Estimates for ideal, clean interfaces

## PtCoO2(11−20)–Sr(001) interface
ML-estimated r2SCAN+rVV10 results
remark: this method has passed no lab check, and failed one on pairs that react
interface separation energy: 2.56 J/m^2